ML-DFT (r2SCAN) predicts that CsNaHgSe2 in #119 has a clamped-ion permittivity ε_∞ computed with the r2SCAN functional of 5.78.

ML-DFT (r2SCAN) gives amorphous Sb89Mg11 oxynitride with 19% N (remark: a learned potential made the glass) a formation energy per atom of -1.51 eV per atom.

ML-HSE06 with spin–orbit coupling predicts that the gallium arsenide–In0.1875Al0.75Ga0.0625As0.9375Sb0.0625 heterointerface, (001) orientation, at the in-plane lattice constant of GaAs (remark: this method failed a lab check) has a CBM of In0.1875Al0.75Ga0.0625As0.9375Sb0.0625 relative to GaAs of 0.15 eV.

ML-r2SCAN+rVV10 with HSE06 band edges predicts that the sodium chloride (110) (rock salt type)/tantalum(110) interface has an n-type barrier height of 1.73 eV.

ML-DFT (r2SCAN) predicts that Ba5SrPd4 in C2/m has an unscreened plasma frequency of 1.98 eV.

ML-DFT (r2SCAN) gives the (310) surface of Y8Ta3BC5 in I-43m a surface energy of 1.54 J/m2.

ML-DFT (r2SCAN) predicts that Ti4AlC2Sb in P-6m2 has an unscreened plasma frequency of 4.05 eV.

ML-r2SCAN+rVV10 gives europium(II) sulfide in #14 (remark: without LO-TO splitting) a highest-frequency Γ mode without LO–TO splitting of 252 cm-1.

ML-hybrid DFT (HSE06) gives Vac_Al in Ag2InAlTe4 in #82 (remark: further charges may be stable) a transition level ε(0/-) measured from the VBM of 0.37 eV.

ML-DFT (r2SCAN) gives YTa3O6 in C2/c a clamped-ion permittivity ε_∞ computed with the r2SCAN functional of 7.67.

an ML model of the study of adsorption in HSE06+D4 (starting from r2SCAN's structures) predicts that Cs2BiSb(111) surface in #19 has a Cl* adsorption energy ΔE_ads (hybrid DFT, HSE06+D4) of -1.72 eV.

ML-r2SCAN+rVV10 with HSE06 band edges gives monolayer MoTe2 on Al(111) (remark: this method failed a lab check) an n-type barrier height of 0.45 eV.

ML-hybrid DFT (HSE06) predicts that Cr_Nb in ferroelectric strontium bismuth niobate (remark: further charges may be stable) has a transition level ε(0/-) measured from the VBM of 1.37 eV.

ML-DFT (r2SCAN) gives LaCo2NiB2 in I-4m2 a modulus of rigidity of 94 GPa.

ML-r2SCAN+rVV10 with HSE06 band edges gives single-layer WSSe (S side down) supported on silver(111) (remark: this method failed a lab check) an n-type barrier height of 0.33 eV.

ML-r2SCAN+rVV10 gives amorphous Ge21Sb13Se63S3 (remark: a learned potential made the glass) a formation energy per atom of -0.19 eV per atom.

ML-r2SCAN+rVV10 predicts that B7I8Cl3Se in #14 has a formation energy from the elements of -0.29 eV per atom.

ML-r2SCAN+rVV10 with HSE06 band edges predicts that the gold(I) bromide (001) (P42/ncm)/thallium indium disulfide (0001) (P63/mmc) heterojunction has a VBM of AuBr relative to TlInS2 of -1.38 eV.

an ML model of an optimally tuned hybrid with spin-orbit coupling predicts that Pa2Si2O9 in #59 has a predicted E_gap of 6.35 eV.

ML-r2SCAN+U, with HSE06's ε∞ gives InTa3O9 in Cm a static k value of 51.3.

ML-hybrid DFT (HSE06) gives H_i in HgSc2S4 in #227 (remark: further charges may be stable) a transition level ε(+/0) measured from the VBM of 1.23 eV.

ML-DFT (r2SCAN) gives iodine in copper at 400 K a Gibbs energy of GB segregation of -1.32 eV.

ML-r2SCAN+rVV10 gives amorphous Al89Mg6La5 oxide (remark: a learned potential made the glass) a density (d) of 3.38 g/cm^3.

ML-HSE06 on a learned potential's paths predicts that diffusion of interstitial Bi in Cs5SiBiAs2 in #62 (ion charge: 3, path: the easiest) has an activation energy for migration of 0.42 eV.